Estimates, from a fitted model

# ML-estimated lattice thermal conductivity [W m⁻¹ K⁻¹]; ML-estimated volume per atom [Å³]; ML-estimated room-temperature thermal conductivity [W m⁻¹ K⁻¹]; ML-estimated point of fusion [kelvins]
BaCo<sub>4</sub>Sn<sub>3</sub> = 3.05, 19.03, 4.74, 1300
Pr<sub>0.9</sub>Fe<sub>3.99</sub>Sb<sub>12</sub>Sn<sub>0.01</sub> = 1.27, 22.3, 1.59, 1200
Tb0.91Fe4Sb11.72Ge0.25 (Im-3) = 1.20, 22.0, 1.50, 1200
Bi<sub>2</sub>CaNb<sub>2</sub> = 2.81, 24.7, 3.50, 1400
CdNi<sub>2</sub>ScSn<sub>2</sub> (#216) = 3.12, 18.55, 21.3, 1300
Cr<sub>0.7</sub>In<sub>0.3</sub>GeTe<sub>3</sub> = 1.24, 28.6, 1.00, 940
AgNdSe<sub>2</sub> (#122) = 0.80, 24.9, 0.85, 1500
Au<sub>2</sub>SnYb<sub>2</sub> = 1.99, 23.0, 19.4, 1400
BiP<sub>2</sub>S (#204) = 2.11, 22.6, 2.30, 860
EuHCl<sub>0.2</sub>Br<sub>0.8</sub> = 1.95, 20.9, 1.85, 1100
TiCo<sub>0.9</sub>Ir<sub>0.1</sub>Sb = 10.8, 17.01, 15.0, 1700
CoSnTe<sub>3</sub> = 1.76, 27.1, 1.26, 940
DyNiP = 6.7, 16.80, 14.7, 1900
Fe<sub>4</sub>Ge<sub>12</sub>La = 2.53, 16.32, 3.88, 1200
Ge<sub>7</sub>Mo<sub>3</sub> = 6.0, 15.54, 8.6, 1700
Al<sub>2</sub>S<sub>7</sub>Zr<sub>2</sub> = 2.44, 21.9, 1.60, 1400